Rough figures, taken from calculations and perturbed at random.

Note that the approximate r2SCAN energy barrier for three-dimensional migration for the S–vacancy pair moving on the Si sublattice in diamond-cubic Si (q = 0) (remark: By r2SCAN's final energies the form with 2 unpaired electrons is 0.03 eV lower, but its own barrier failed a test; By HSE06's final energies the form with 2 unpaired electrons is 0.12 eV lower, but its own barrier failed a test) is 2.23 eV.
What does approximate HSE06 give for the (0 0 1) in-plane migration barrier of the N–vacancy pair moving on the Se sublattice in bulk 2H-WSe₂ (q = +1)? about 3.51 eV.
Approximate r2SCAN energy barrier for three-dimensional migration for interstitial F (Fᵢ) diffusion in diamond-cubic C (q = +1) (remark: The program warned of excitonic_instability at the lowest form or on the highest hop, so an electronic state may not be the lowest; At the highest saddle the closed shell isn't the lowest electronic state; If the spin changes on the way, to 2 unpaired electrons, the barrier in HSE06 could be as low as 4.49 eV): about 3.84 eV.
Approximate r2SCAN puts the energy barrier for three-dimensional migration for interstitial Br (Brᵢ) diffusion in cuprite Cu₂O (q = +1) (remark: The lowest form's or the saddle's largest moves, in the smaller cell and then in HSE06, add up to over 0.8 Å, so HSE06's value is less sure; At the lowest form the closed shell isn't the lowest electronic state; In r2SCAN, at the lowest form, the triplet lies only +0.01 eV from the closed shell before it relaxes, and no path was calculated in it) at 0.1 eV.
Approximate HSE06 | the S–vacancy pair moving on the O sublattice in bixbyite Y₂O₃ (q = 0) (remark: At the highest saddle the closed shell isn't the lowest electronic state) | energy barrier for three-dimensional migration | 2.40 eV
System: Mo migration by the interstitial mechanism in Ge (Fd-3m, diamond-cubic, charge +1, unpaired electrons: 1) (remark: The search reached its limit of time before it had tried every likely hop, so a lower path is likelier than usual; The program warned of excitonic_instability at the lowest form or on the highest hop, so an electronic state may not be the lowest; If the spin changes on the way, to 3 unpaired electrons, the barrier in r2SCAN could be as low as 0.68 eV; If the spin changes on the way, to 5 unpaired electrons, the barrier in r2SCAN in the smaller cell could be as low as 0.83 eV); functional: approximate r2SCAN; energy barrier for three-dimensional migration: 1.11 eV.
Based on approximate HSE06, the energy barrier for three-dimensional migration for Cl migration by the vacancy mechanism in GeO2 (P42/mnm, rutile, on O's site, paired with a vacancy of O, charge +3) (remark: The guest and the vacancy have formal charges of one sign, so they may repel, and be kept together only by the definition) is estimated at 1.97 eV.
